Estimates, from a fitted model

# ML-estimated energy gap [electronvolts]; ML-estimated volume per atom [Å³ per atom]; ML-estimated Debye temperature θ_D [kelvins]
Al0.2In0.8Sb: 0.55, 33, 220
Nd0.1La0.9AlO3: 5.83, 11.0, 560
Eu1 Ga1 K1 S3: 2.20, 26, 230
In0.9Al0.1S2: 2.36, 23, 240
Sb1 Se3 Tl3: 1.26, 30, 110
Sn1 Te10 Zn6 [P3221]: 1.07, 30, 190
Cs2 S6 Sb1 Sn1 Y1: 2.23, 29, 200
Rb0.4Cs1.6VAgS4: 1.76, 30, 160
Sm3AlNiS7: 1.77, 21, 300
Ca0.68Sn0.32Se: 1.82, 27, 260
Zn0.94Cd0.06Te: 2.22, 28, 220
Cd1 Ga4 S1 Sb4 [R3m]: 0.79, 28, 240
GaAs0.91P0.09: 1.49, 22, 350
Ga2 Ge1 Na2 Se6: 2.57, 26, 190
H4 I2 Rb2 Te1: 3.87, 29, 110
Mn1 O4 Sc2: 4.08, 12.1, 580
Zn0.59Cu0.41O: 2.15, 11.2, 380
Ba1 Nb4 O15 Sr4: 4.01, 13.6, 420
B1 Gd1 Sb2 Se8: 1.29, 26, 170
SnSe0.79S1.21: 1.72, 24, 200
ZnSc2S1.7Se2.3: 1.61, 22, 300
Mg0.187Zn0.7482Sb0.0682Se0.9966: 2.49, 24, 260
O4 Pd1 Sb2: 1.67, 15.9, 220
Sr1.25Ba0.75ZnMoO6: 2.71, 12.8, 390
N1.6As0.4: 3.92, 14.8, 270
PRhS: 1.38, 15.0, 500
V2W2O9: 1.67, 11.5, 430
Cu2Zn0.82Cd0.18SnS4: 1.48, 20, 300
SrS3: 2.48, 23, 290
Li0.9Na0.1F [Fm-3m]: 12.19, 8.8, 650
Sr0.8Ba0.2TaO2N: 2.13, 13.4, 460
Cd3 Na2 S8 Sn2: 2.50, 25, 200